Crystal	Space group	System	Functional	Result
CaCl2F12	P-3	-	ML-r2SCAN shifted to the HSE06 gap	c-axis refractive index at 589 nm 1.8
Sr3Ga2Sb4	No. 58	-	ML-r2SCAN+rVV10	phonon contribution to the Helmholtz free energy (T = 200 K) -14 meV per atom
Mg2Cu4SnS6	No. 111	-	ML-r2SCAN	universal anisotropy index (5G_V/G_R + K_V/K_R − 6) 0.8
CaMg7Al30Pt14	R-3m	-	ML-r2SCAN	absorptive part of the interband relative permittivity at 0.5 eV 92
La3CuSe2Te3	No. 62	-	ML-r2SCAN+SOC	spin-splitting coefficient α_VB 0.000 eV Å
Mg3Hf2SnN6	No. 14	-	ML-r2SCAN	elastic constant C44 118 GPa
NaBeYF6	No. 163	-	ML-r2SCAN shifted to the HSE06 gap	refractive index at 589 nm 1.4
Ta3P3Se4S8	P4/mmm	-	ML-r2SCAN+rVV10	cohesive energy of the solid 4.5 eV atom⁻¹
Sr2Si2Pd2PtS7	C2	at 300 K	ML-r2SCAN	volumetric heat capacity at constant volume 1.6 MJ/(m³ K)
LiSr5GdMg5O12	No. 2	-	ML-r2SCAN	Debye temperature from the first moment of the phonon density of states 573 K
KCuZrTeSe2	P21/m	-	ML-r2SCAN+rVV10	product of resistivity and mean free path 477 ×10⁻¹⁶ Ω m²
Mg2TiPd3	No. 65	-	ML-r2SCAN	smallest principal Drude plasma energy ħω_p 3.7 eV
Ca2Au3Zn4Al	No. 115	-	ML-r2SCAN	Fermi-level density of states g(E_F) in the presence of SOC 0.44 per eV per atom
Zr4Ni2Al5	P2/m	-	ML-r2SCAN	spin-orbit-corrected cohesive energy E_coh 5.0 eV atom⁻¹
Li2HfNi2PdO8	No. 166	-	ML-r2SCAN+U	maximum magnetic moment on an individual atom 1.2 μ_B
Ba6SeS5	No. 12	-	ML-r2SCAN+rVV10	elastic constant C66 26 GPa